Estimated by a model fitted to DFT

monoclinic hafnium dioxide, P_Hf–Si_Hf by ML-HSE06 (remark: shallow levels aren't counted) → transition level above valence band (-2/-3) 5.01 eV
4H-carborundum (#186), P_Si–Pd_Si by surrogate HSE06 (remark: shallow levels aren't counted) → transition level above valence band (+1/0) 0.72 eV
alpha-aluminium oxide (#167), N_O–Ta_Al by surrogate HSE06 (remark: shallow levels aren't counted) → transition level above valence band (+3/+2) 0.55 eV
B4 zinc(II) oxide, Na_Zn–Sb_Zn by ML-predicted HSE06 (remark: shallow levels aren't counted) → transition level above valence band (+1/0) 2.13 eV